Approximate values from a learned model for real and hypothetical materials:

| compound | space group | theory | electronic permittivity |
|---|---|---|---|
| Ba3 In2 N4 | P-1, No. 2 | ML-HSE | 6.45 |